Rough figures, taken from calculations and perturbed at random.

Our approximate hybrid DFT (HSE06) estimate of the highest saddle-point energy for solute jumps for migration of the Mg_Ca–v_Ca pair in fluorite-type calcium difluoride (Fm3̄m, doubly negative) is about 1.25 eV.
Checked the approximate r2SCAN+rVV10 with HSE06 band edges hole injection barrier for P42/mnm V8N(100) on R-3c LaAlO3(11-20) (remark: this method failed a lab check: a barrier's change between two metals on one substrate) and got 4.32 eV.
The approximate r2SCAN+rVV10 functional places the work of adhesion W_adh for rigid separation for monolayer SnSe on VSe2 at 0.4 J m-2.
We report the approximate HSE06 + SOC conduction band offset (AlN relative to Al₀.₄₃₇₅Ga₀.₅₆₂₅N) for Al0.4375Ga0.5625N/AlN on Al0.625Ga0.375N(0001) as 0.64 eV.
Within the approximate r2SCAN with HSE06 band edges approximation, the hole injection barrier for TaPd3 on SiGe(110) (remark: this method failed its lab check) takes the value 0.44 eV.
When C on Al's site next to Hf on Al's site in alpha-Al2O3 (R-3c) (remark: C_Al–Hf_Al(-3) has rearranged away from the named sites; the host may rearrange around C_Al–Hf_Al(-3); C_Al–Hf_Al(-4) can rearrange into a lower defect; C_Al–Hf_Al(-4) has rearranged away from the named sites; the host may rearrange around C_Al–Hf_Al(-4); C_Al–Hf_Al(-4) may not be converged) is treated with approximate DFT (r2SCAN), the (4−/3−) thermodynamic transition level above the valence band edge is about 5.73 eV.
Our approximate r2SCAN+rVV10 estimate of the work of separation for NiAl(110) (Pm3̄m) grown on PbTe(110) (Fm3̄m) (remark: this method failed a lab check: work of separation) is about 0.88 J m-2.
The metastable (1−/0) thermodynamic transition level below the conduction band edge for the magnesium-tantalum pair (MgHf–TaHf) in monoclinic hafnium(IV) oxide (P2₁/c), according to approximate hybrid DFT (HSE06), is about 5.46 eV.
